Sb3In5S12 (C2/m), (100) surface by ML-r2SCAN meta-GGA => E$_{surf}$ 0.2 J/m2
Zn$_{3}$Mn$_{9}$O$_{16}$ (P$\bar{4}$m2, No. 115) by ML-r²SCAN+U => shear modulus μ 57 GPa
Sr$_{2}$Pt$_{4}$InGe$_{3}$ (P$\bar{4}$m2, No. 115) by ML-r2SCAN meta-GGA => bulk modulus K 108 GPa
Sr$_{4}$Hf$_{4}$O$_{11}$ (P1, No. 1) by ML-r2SCAN meta-GGA => optical permittivity ε$_{opt}$ 5.4
CaSiAs$_{2}$ (I$\bar{4}$2d, No. 122), Ca-on-Si antisite defect (Ca$_{\mathrm{Si}}$) by ML-HSE06 hybrid DFT (remark: further charges may be stable) => trap level E$_{t}$ − E$_{v}$ (0/+) 0.2 eV
Zr (Im$\bar{3}$m, No. 229), Ni at infinite dilution by ML-r2SCAN meta-GGA => solution energy E$_{sol}$ (elemental solute reference) 0.3 eV
K$_{2}$Hf$_{3}$O$_{6}$(O$_{2}$) (P$\bar{1}$, No. 2) by ML-HSE06 hybrid DFT => optical permittivity ε$_{opt}$ 3.0
AlHfH$_{3}$CO$_{3}$ (R$\bar{3}$, No. 148) by ML-HSE06 hybrid DFT => predicted E$_{gap}$ 5.7 eV
MnAs$_{2}$O$_{6}$ (P$\bar{3}$1m, No. 162) by ML-r2SCAN meta-GGA => static relative permittivity 11
AlAs$_{1-x}$Sb$_{x}$ (x = 0.875)–In$_{0.375}$Al$_{0.625}$As$_{0.5625}$Sb$_{0.4375}$ heterointerface, strained to In$_{0.3125}$Ga$_{0.6875}$Sb (001) by ML-HSE06 with spin–orbit coupling (remark: this method failed a lab check) => hole barrier from the first layer into the second layer 0.0 eV
TbCr$_{4}$GePd$_{10}$ (I4/mmm, No. 139) by ML-r2SCAN meta-GGA => ω$_{p}$ 2.5 eV
Ga2Ge18SbAs3 (I-42m) by ML-r²SCANh (remark: without LO-TO splitting) => ω$_{max}$(Γ) 302 cm-1
Ca$_{3}$Al$_{2}$Hg$_{2}$ (Immm, No. 71), Al/Hg site exchange, charge: 0 by ML-r2SCAN meta-GGA => site-exchange energy for two neighboring atoms 0.1 eV
Zn$_{2}$TiO$_{4}$ (I$\bar{4}$2d, No. 122), O monovacancy (V$_{\mathrm{O}}$), defect formation energy minimized over growth conditions by ML-r²SCAN with HSE06 band edges (remark: further charges may be stable) => midgap formation energy 1.1 eV
ordered Sr$_{0.5}$Ca$_{0.5}$B$_{6}$ (Fm$\bar{3}$m, No. 225), (310) slab by ML-r2SCAN meta-GGA => E$_{vac}$ − E$_{F}$ 4.0 eV
Amm2 KNbO3(010) on C2/m AlNbO4(001) by ML-r²SCAN+rVV10 with HSE06 band edges => hole barrier from the film into the substrate -0.1 eV
single-layer Bi$_{2}$Te$_{3}$/RhTe$_{2}$ interface by ML-r²SCAN+rVV10 => unrelaxed interfacial cleavage energy 0.3 J/m2
amorphous Si$_{0.74}$La$_{0.22}$Ti$_{0.04}$O$_{1.4}$N$_{0.33}$ by ML-r2SCAN meta-GGA (remark: a learned potential made the glass) => energy of formation -2.7 eV/atom
ordered MgGeSb$_{0.5}$P$_{1.5}$ (C2, No. 5), C at the P position (C$_{\mathrm{P}}$), defect formation energy minimized over growth conditions by ML-r²SCAN with HSE06 band edges (remark: further charges may be stable) => midgap formation energy 2.3 eV
NaVO$_{2}$F$_{2}$ (P2$_{1}$, No. 4), H at the O position (H$_{\mathrm{O}}$) by ML-DD-RSH-CAM (remark: further charges may be stable) => trap level E$_{t}$ − E$_{v}$ (0/+) 2.7 eV
YTe deposited on c-BN(110) by ML-r2SCAN meta-GGA => energy per unit interface area 2.8 J/m2
cubic ScB$_{12}$(111) deposited on rhombohedral Bi$_{2}$GeTe$_{4}$(0001) by ML-r²SCAN+rVV10 (remark: this method failed a lab check) => interface separation energy 0.7 J/m2
amorphous Sc2Ge2O7 on SiGe by ML-r²SCAN with hybrid band edges (remark: a learned potential made the glass; this method failed a lab check) => conduction band offset (insulator relative to the semiconductor) 1.4 eV
film of tetragonal AlGaAs$_{2}$(100) [zincblende (110)] on orthorhombic Sb$_{2}$S$_{3}$(100) by ML-r²SCAN+rVV10 with HSE06 band edges => hole barrier from the film into the substrate 0.9 eV
Sr$_{5}$IrAu (C2/c, No. 15) by ML-r2SCAN meta-GGA => bulk modulus K 22 GPa
lithium in silver at 400 K by ML-r2SCAN meta-GGA => free energy of grain boundary segregation -0.1 eV
Sc2S2ICl (Pmm2) by ML-r²SCAN+rVV10 => electron effective mass 1.5 m_0
Ge–Si$_{1-x}$Ge$_{x}$ (x = 0.0625) heterointerface, strained to Si$_{0.25}$Ge$_{0.75}$ (001) by ML-HSE06 with spin–orbit coupling (remark: this method failed a lab check) => electron barrier from the first layer into the second layer -0.7 eV
Ba$_{2}$NpSe$_{2}$S$_{2}$ (I4/mmm, No. 139), temperature: 300 by ML-r²SCAN+rVV10 => κ$_{L}$ (avg., isotopically pure, 300 K, r2SCAN-BTE) 2.3 W/m·K
Ba$_{2}$Zr$_{3}$O$_{8}$ (I$\bar{4}$, No. 82) by ML-r2SCAN meta-GGA => electron effective mass 1.6 m_0
Mg$_{3}$Sc$_{2}$Co$_{2}$B$_{2}$ (Cmcm, No. 63) by ML-r²SCAN, quasi-harmonic to first order => mean linear thermal expansion coefficient at 300 K from r2SCAN 13 ×10⁻⁶ K⁻¹
TiZn2Sn (P4/mmm), (111) surface by ML-r2SCAN meta-GGA => E$_{surf}$ 1.0 J/m2